Q: What does ML-r2SCAN give for tetragonal Co7Ge2Zn [I4/mmm, #139]?
A: The absorption of a small sphere in water (400 to 700 nm) is 17.8 μm²/μm³.

Task: estimate the ML-r2SCAN result for orthorhombic Ga4PdAl [Cmcm, #63].
Answer: absorption of a small sphere in water (400 to 700 nm) 7.92 μm²/μm³

Task: estimate the ML-r2SCAN result for Si3Co2Rh [P4/mmm].
Answer: absorption of a small sphere in water (400 to 700 nm) 14.0 μm²/μm³

Task: estimate the ML-r2SCAN result for cubic Zn16Os7Ti6 [Fm-3m, #225].
Answer: absorption of a small sphere in water (400 to 700 nm) 14.9 μm²/μm³

Task: estimate the ML-r2SCAN result for orthorhombic WMo14C [Cmmm, #65].
Answer: absorption of a small sphere in water (400 to 700 nm) 8.86 μm²/μm³

Q: What does ML-r2SCAN give for orthorhombic Al4IrGa [Pmma, #51]?
A: The absorption of a small sphere in water (400 to 700 nm) is 8.00 μm²/μm³.

Q: What does ML-r2SCAN give for tetragonal In5RhZr [P4/mmm, #123]?
A: The absorption of a small sphere in water (400 to 700 nm) is 13.2 μm²/μm³.

Q: What does ML-r2SCAN give for hexagonal NiMg2Mo2 [P-62m, #189]?
A: The absorption of a small sphere in water (400 to 700 nm) is 10.9 μm²/μm³.

Task: estimate the ML-r2SCAN result for orthorhombic IrGa7Hf12Sr3Ba6 [Imm2, #44].
Answer: absorption of a small sphere in water (400 to 700 nm) 16.8 μm²/μm³

Task: estimate the ML-r²SCAN+rVV10 result for Nd4C2Cl5 [Immm].
Answer: absorption of a small sphere in water (400 to 700 nm) 15.4 μm²/μm³

Q: What does ML-r2SCAN give for GdWMn4 [F-43m]?
A: The absorption of a small sphere in water (400 to 700 nm) is 12.2 μm²/μm³.

Q: What does ML-r2SCAN give for monoclinic In2Zn22LaBa [C2/m, #12]?
A: The absorption of a small sphere in water (400 to 700 nm) is 7.81 μm²/μm³.

Task: estimate the ML-r2SCAN result for hexagonal Hf6GeBi2 [P-62m, #189].
Answer: absorption of a small sphere in water (400 to 700 nm) 15.0 μm²/μm³

Q: What does ML-r2SCAN give for trigonal OsMo2Ta3 [P-3m1, #164]?
A: The absorption of a small sphere in water (400 to 700 nm) is 10.0 μm²/μm³.

Task: estimate the ML-r2SCAN result for tetragonal RhCuMg2Ba [I4mm, #107].
Answer: absorption of a small sphere in water (400 to 700 nm) 21.7 μm²/μm³

Task: estimate the ML-r2SCAN result for orthorhombic S3Ni3Mn2 [Cmcm, #63].
Answer: absorption of a small sphere in water (400 to 700 nm) 18.7 μm²/μm³

Q: What does ML-r2SCAN give for orthorhombic Au2Ni3Mg [Cmmm, #65]?
A: The absorption of a small sphere in water (400 to 700 nm) is 18.9 μm²/μm³.

Task: estimate the ML-r2SCAN result for cubic MnRhMgSi [F-43m, #216].
Answer: absorption of a small sphere in water (400 to 700 nm) 13.6 μm²/μm³

Q: What does ML-r2SCAN give for cubic ZnAl7Dy12Si16 [P-43m, #215]?
A: The absorption of a small sphere in water (400 to 700 nm) is 12.0 μm²/μm³.

Q: What does ML-r2SCAN give for tetragonal Be5NbZr2B2 [P4/mbm, #127]?
A: The absorption of a small sphere in water (400 to 700 nm) is 14.3 μm²/μm³.

Task: estimate the ML-r²SCAN+rVV10 result for La3Rh3Ge4 [I-43d].
Answer: absorption of a small sphere in water (400 to 700 nm) 13.2 μm²/μm³

Q: What does ML-r2SCAN give for trigonal AgMn8Ta3ScLi8 [P31m, #157]?
A: The absorption of a small sphere in water (400 to 700 nm) is 17.1 μm²/μm³.

Q: What does ML-r2SCAN give for cubic Ag3SiO4 [P-43n, #218]?
A: The absorption of a small sphere in water (400 to 700 nm) is 5.70 μm²/μm³.

Task: estimate the ML-r2SCAN result for orthorhombic TiMgHf4C2 [Cmmm, #65].
Answer: absorption of a small sphere in water (400 to 700 nm) 17.1 μm²/μm³